Surrogate-model predictions for known or invented materials:

Within ML-r²SCAN+rVV10 with HSE06 band edges, P42/mnm MgH2(100) on I4/mmm Cs2HgO2(001), fit 2 is found to have a barrier height for holes going from MgH$_{2}$ to Cs$_{2}$HgO$_{2}$ of -3.49 eV.